These calculated values have been blurred a little, so none is exact.

For the segregation free energy at grain boundaries (ΔF_seg) for Al alloyed with Sb (T = 400 K), the approximate DFT (r2SCAN) value is about -0.75 eV.
The approximate DFT (r2SCAN) result for the segregation free energy at grain boundaries (ΔF_seg) of Mo alloyed with Mn (T = 800 K) is about -0.5 eV.
The entry for Ta alloyed with B (T = 550 K) records the approximate DFT (r2SCAN) segregation free energy at grain boundaries (ΔF_seg) as -2.88 eV.
According to approximate DFT (r2SCAN), the segregation free energy at grain boundaries (ΔF_seg) for Ag alloyed with Ti (T = 450 K) equals 0.12 eV.
Next is Pd in Ag at 450 K, where approximate DFT (r2SCAN) puts the segregation free energy at grain boundaries (ΔF_seg) at -0.11 eV.
For Au alloyed with Sn (T = 500 K), the approximate DFT (r2SCAN) segregation free energy at grain boundaries (ΔF_seg) is about -0.46 eV.
Note on Au alloyed with Mg (T = 900 K): segregation free energy at grain boundaries (ΔF_seg) with approximate DFT (r2SCAN) is -0.29 eV.
For a system consisting of Pd alloyed with H (T = 550 K), the approximate DFT (r2SCAN) segregation free energy at grain boundaries (ΔF_seg) is about 0.12 eV.
This section concerns Mo alloyed with I (T = 600 K), whose segregation free energy at grain boundaries (ΔF_seg) in approximate DFT (r2SCAN) is -1.84 eV.
As for In in Ti at 750 K, the segregation free energy at grain boundaries (ΔF_seg) with approximate DFT (r2SCAN) comes out at -0.2 eV.
In the case of Mo alloyed with Tl (T = 400 K), the segregation free energy at grain boundaries (ΔF_seg) from approximate DFT (r2SCAN) is about -1.34 eV.
We consider Ru in Al at 750 K, for which the approximate DFT (r2SCAN) segregation free energy at grain boundaries (ΔF_seg) is -0.49 eV.
Q: What is the approximate DFT (r2SCAN) segregation free energy at grain boundaries (ΔF_seg) for Ag alloyed with H (T = 400 K)? A: about 0.2 eV.
The segregation free energy at grain boundaries (ΔF_seg) for Al alloyed with Br (T = 550 K), according to approximate DFT (r2SCAN), is about -1.78 eV.
